These calculated values have been blurred a little, so none is exact

Compound  Symmetry  Case  Method  Remark  Result
monoclinic hafnium oxide  P21/c  oxygen vacancy complexed with an interstitial hydrogen atom  approximate HSE06  -  transition level above valence band (-1/-2) 5.47 eV
alpha-alumina  R-3c  aluminum-site carbon complexed with aluminum-site lanthanum  approximate HSE06  C_Al–La_Al(+3) may not be converged; the host may rearrange around C_Al–La_Al(+3)  transition level above valence band (+3/+2) 0.05 eV
rutile tin dioxide  -  oxygen-site fluorine complexed with tin-site zinc  approximate HSE06  -  transition level above valence band (0/-1) 1.3 eV